According to ML-HSE06 hybrid DFT, PH18C13O6 (P21/m, monoclinic) has a predicted energy gap including spin-orbit interaction of 3.47 eV.
At the ML-r2SCAN meta-GGA level, Ba3Pd2Au (R-3c, rhombohedral) shows a predicted energy gap including spin-orbit interaction of 0.00 eV.
According to ML-HSE06 hybrid DFT, Mg2BeS3 (Cmc21, orthorhombic) has a predicted energy gap including spin-orbit interaction of 4.84 eV.
At the ML-r2SCAN meta-GGA level, Tl2Cu4O6(CO3) (Cm, monoclinic) shows a predicted energy gap including spin-orbit interaction of 0.32 eV.
According to ML-r2SCAN meta-GGA, VMnAlC (P-3m1, trigonal) has a predicted energy gap including spin-orbit interaction of 0.00 eV.
At the ML-HSE06 hybrid DFT level, Rb6Li3Fe2Rh3F24 (P-1, triclinic) shows a predicted energy gap including spin-orbit interaction of 3.35 eV.
According to ML-r2SCAN meta-GGA, Ti2SrHf (R-3m, rhombohedral) has a predicted energy gap including spin-orbit interaction of 0.00 eV.
According to ML-r2SCAN meta-GGA, Hg2As3P (C2, monoclinic) has a predicted energy gap including spin-orbit interaction of 0.52 eV.
At the ML-HSE06 hybrid DFT level, YTlCr3CdS7 (P1) shows a predicted energy gap including spin-orbit interaction of 1.60 eV.
According to ML-r2SCAN meta-GGA, Ce2BiH3 (P-1) has a predicted energy gap including spin-orbit interaction of 0.10 eV.
At the ML-r2SCAN+U level, SrMgFe2Ti2(NbO4)6 (R3, rhombohedral) shows a predicted energy gap including spin-orbit interaction of 2.82 eV.
According to ML-HSE06 hybrid DFT, KCuGeS3 (P-3m1, trigonal) has a predicted energy gap including spin-orbit interaction of 1.97 eV.
At the ML-r2SCAN meta-GGA level, LaPtRhAl (R3m, rhombohedral) shows a predicted energy gap including spin-orbit interaction of 0.00 eV.
According to ML-HSE06 hybrid DFT, NdLiTe2 (P21/c, monoclinic) (remark: 4f levels left out) has a predicted energy gap including spin-orbit interaction of 1.36 eV.
According to ML-HSE06 hybrid DFT, C21P15FO2 (P21, monoclinic) has a predicted energy gap including spin-orbit interaction of 2.34 eV.
According to ML-r2SCAN meta-GGA, Co2Ni2Zn2InAl (P-4m2) has a predicted energy gap including spin-orbit interaction of 0.00 eV.